Surrogate-model predictions

compound; space group; system; theory; result
hexagonal La2O3; -; O-site P with an adjacent O vacancy with charge +1; ML-estimated r2SCAN; kinetic barrier to long-range diffusion 1.58 eV
YOF; R-3m; Se on interstitial sites, q = -2, rhombohedral; ML-r2SCAN; migration energy 1.57 eV
α-quartz SiO2; -; interstitial vanadium diffusion, +1 charge state; ML-hybrid DFT (HSE06); migration barrier 0.75 eV
BAs; F-43m; Ti on the B site paired with a B vacancy [-2], zinc-blende; estimated HSE06; diffusion barrier 3.79 eV
Cu2O; Pn-3m; 0 state of the interstitial Pd atom, cuprite; ML-estimated r2SCAN; kinetic barrier to long-range diffusion 0.6 eV
SiC; -; C-site Ba with an adjacent C vacancy carrying total charge +2, 3C; surrogate r2SCAN; migration energy 5.74 eV
BeO; P63mc; Re hopping via vacancies, wurtzite, on Be's site, paired with a vacancy of Be, charge -1; ML-predicted r2SCAN; kinetic barrier to long-range diffusion 2.62 eV
Si3N4; -; -1 state of the Ga interstitial, β-phase; ML-predicted r2SCAN; activation energy for migration 0.21 eV
monoclinic ZrO2; -; Al_i in charge state +3; ML-estimated HSE06; migration enthalpy 2.27 eV
Sc2O3; Ia-3; migration of interstitial Be, bixbyite, charge +2; surrogate r2SCAN; rate-limiting migration barrier 1.87 eV
SiGe; F-43m; O on interstitial sites, q = -2, ordered zinc-blende; ML-r2SCAN; hopping barrier for long-range diffusion 1.76 eV
SnO2; P42/mnm; Sc migration by the interstitial mechanism, rutile, charge +3; estimated r2SCAN; activation energy for migration 0.58 eV
Ge; -; +3 state of interstitially diffusing Sb, diamond-cubic; estimated r2SCAN; migration energy 1.42 eV
GaN; P63mc; migration of interstitial H, wurtzite, charge -1; ML-estimated HSE06; activation energy for migration 1.36 eV
YF3; Pnma; interstitial arsenic diffusion, orthorhombic, charge +3; ML-HSE06; diffusion barrier 1.7 eV
GaAs; F-43m; vacancy-mediated iron diffusion, zinc-blende, on Ga's site, paired with a vacancy of Ga, charge -3; estimated r2SCAN; hopping barrier for long-range diffusion 1.96 eV
zinc-blende CdTe; -; diffusing Be interstitials in charge state +2; surrogate HSE06; migration barrier 0.73 eV
TiO2; P42/mnm; Ni migration by the interstitial mechanism, rutile, charge +3; surrogate HSE06; energy barrier for diffusion (excluding formation) 1.09 eV
ZnTe; F-43m; Mo migration by the interstitial mechanism, zinc-blende, charge +1; ML-estimated r2SCAN; migration barrier 1.01 eV
GeO2; P42/mnm; +3 state of the As interstitial, rutile; ML-estimated r2SCAN; long-range migration barrier 1.88 eV
litharge-type SnO; -; Zr_int, q = +2; estimated r2SCAN; rate-limiting migration barrier 1.05 eV